Estimated by a model fitted to DFT

According to ML-estimated r2SCAN+rVV10, TaB (010) deposited on RbTmS2 (10-11) (remark: this method failed a lab check: work of separation) has a W_sep of 1.52 J/m2.